Machine-learning estimates, not calculations

Within estimated r2SCAN+rVV10, Bi4O7 (100) (P-1)/praseodymium(III) oxide (0001) (P-3m1) is found to have a work of separation (WoS) of 1.73 J m⁻². Fd-3m Ca2Nb2O7(110) on F-43m CuCl(110) was studied in estimated r2SCAN+rVV10, where its work of separation (WoS) equals 0.48 J m⁻². Pm-3m SrMg(111) on Pmmn Cu3Ge(100) was studied in estimated r2SCAN+rVV10, where its work of separation (WoS) equals 1.83 J m⁻². Within estimated r2SCAN+rVV10, a palladium (001) coating on indium tantalate (010) (remark: this method failed a lab check: a work of adhesion's change between two substrates) is found to have an interfacial cleavage energy of 1.45 J m⁻². Within estimated r2SCAN+rVV10, Im-3m Mo(100) on P6/mmm FeSn(20-21) is found to have a work of separation (WoS) of 3.51 J m⁻². Pm-3m SrTl(111) on P4/nmm TaMoN(001) was studied in estimated r2SCAN+rVV10, where its work of separation (WoS) equals 1.22 J m⁻². Within estimated r2SCAN+rVV10, dirhodium phosphide (110) (Fm-3m)/zinc selenide (110) (F-43m) (remark: this method failed a lab check: work of separation) is found to have a work of separation (WoS) of 1.54 J m⁻². diplatinum silicide (112) (I4/mmm)/dicobalt silicide (101) (Pnma) was studied in estimated r2SCAN+rVV10, where its work of separation (WoS) equals 3.64 J m⁻². Within estimated r2SCAN+rVV10, MnPd (110) (P4/mmm)/Sr2SnS4 (010) (Ama2) (remark: this method failed a lab check: work of separation) is found to have a work of separation (WoS) of 1.21 J m⁻². Pd3Sn (110) (Pm-3m)/calcium (100) (Fm-3m) was studied in estimated r2SCAN+rVV10, where its work of separation (WoS) equals 3.02 J m⁻². Within estimated r2SCAN+rVV10, Os(0001) on ZrO2(210) (polar orthorhombic hafnia structure) (remark: this method failed a lab check: a work of adhesion's change between two substrates) is found to have an interfacial cleavage energy of 1.93 J m⁻². Pbam Ru5Si3(110) on Pm-3m ScAl3(110) was studied in estimated r2SCAN+rVV10, where its work of separation (WoS) equals 4.41 J m⁻². Within estimated r2SCAN+rVV10, MgSe2 (110) (Pa-3)/copper germanium sulfide (010) (Cc) is found to have a work of separation (WoS) of 0.62 J m⁻². niobium-tin (100) (Pm-3n)/sodium chloride (110) (Fm-3m) was studied in estimated r2SCAN+rVV10 (remark: this method failed a lab check: work of separation), where its work of separation (WoS) equals 0.67 J m⁻². Within estimated r2SCAN+rVV10, thallium bromide (110) (Pm-3m)/barium hexafluorosilicate (11-20) (R-3m) is found to have a work of separation (WoS) of 0.25 J m⁻². P63/mmc ZrNi3(10-10) on Im-3m Na(100) was studied in estimated r2SCAN+rVV10, where its work of separation (WoS) equals 1.42 J m⁻². HfRu (111) (Pm-3m)/Ba2ZnN2 (101) (I4/mmm) was studied in estimated r2SCAN+rVV10 (remark: this method failed a lab check: work of separation), where its work of separation (WoS) equals 1.71 J m⁻². Within estimated r2SCAN+rVV10, molybdenum mononitride (10-10) (P63mc)/lead sulfide (110) (Fm-3m) (remark: this method failed a lab check: work of separation) is found to have a work of separation (WoS) of 1.3 J m⁻². TiW (100) (Fd-3m) [bcc (100)]/YCu5 (10-10) (P6/mmm) was studied in estimated r2SCAN+rVV10, where its work of separation (WoS) equals 3.4 J m⁻². titanium cobalt antimonide (110) (F-43m)/silver gallium selenide (101) (I-42d) was studied in estimated r2SCAN+rVV10, where its work of separation (WoS) equals 1.57 J m⁻². Pd2B (101) (Pnnm)/germanium dioxide (10-10) (P3121) was studied in estimated r2SCAN+rVV10 (remark: this method failed a lab check: work of separation), where its work of separation (WoS) equals 2.9 J m⁻². P4/mmm TaRu(111) on P3121 Te(10-10) was studied in estimated r2SCAN+rVV10 (remark: this method failed a lab check: work of separation), where its work of separation (WoS) equals 2.91 J m⁻². aluminum (100) (Fm-3m)/CoGa (110) (Pm-3m) was studied in estimated r2SCAN+rVV10, where its work of separation (WoS) equals 3.05 J m⁻². Within estimated r2SCAN+rVV10, ScRh3 (100) (Pm-3m)/thorium tetrachloride (001) (I41/amd) (remark: this method failed a lab check: work of separation) is found to have a work of separation (WoS) of 1.05 J m⁻².